Estimates, from a fitted model

Columns: ML-estimated Debye temperature [K]; ML-estimated compression modulus [GPa]; ML-estimated elastic modulus [gigapascals]; ML-estimated shear modulus [GPa]
TiHfMo: 249, 140, 122, 44.8
CaLi₂P₂: 481, 46.5, 97, 40.6
Nd₀.₄₈La₀.₅₂B₆: 747, 177, 311, 132
TaY2: 221, 62, 76, 29.2
AgCd₂AlSe₄: 193, 53, 46.4, 16.8
Y5Re2O12: 466, 168, 207, 79
LuSi₂Ir₃ (P6/mmm, #191): 339, 228, 281, 110
WN₀.₉₂O₀.₀₈: 447, 375, 405, 160
Nb₃Sn₀.₀₆Bi₀.₉₄ (Pm3̄n, #223): 285, 161, 187, 69
SrGe₃Au: 258, 76, 79, 29.6
Lu0.9Sc0.1RuSi: 310, 147, 176, 68
SrErNiO₄: 400, 143, 168, 66
Fe0.92Ga0.08: 421, 147, 193, 72
In5Ir3Nd2: 214, 112, 104, 37.9
MgSiAg: 356, 81, 106, 41.6
La₂Re₃Mo₅ (P4/mnc, #128): 244, 171, 156, 57
CeAgSn2: 216, 68, 81, 30.6
HoOsIn₅: 228, 85, 109, 42.3
ScNiCN: 560, 185, 220, 86
Sm1.95La0.05Pd2Ag: 198, 80, 76, 26.7
Ba₅Al₅Sn₀.₇₅Pb₀.₂₅: 207, 30.2, 45.2, 18.4
Ca₂MgSb₂: 263, 38.1, 60, 24.5
ErFeCuNiO₅: 428, 154, 168, 63
CuNi₂Se₃.₃₅Te₀.₆₅: 251, 79, 76, 28.6
Cu₃Bi (P6₃cm, #185): 220, 91, 87, 30.4
GdB₂Pt: 363, 167, 209, 84
CsIn3Se5: 154, 19.3, 28.9, 11.3
Rb5Ni6PS9: 212, 28.0, 37.8, 14.6
BaGe2Sb2: 228, 45.8, 60, 24.5
Ta₀.₉Zr₀.₁: 248, 180, 166, 63
Y2Ba1.85Mg4Pb0.15O11.08: 470, 115, 161, 65
AgNb₃Se₆: 209, 68, 76, 29.7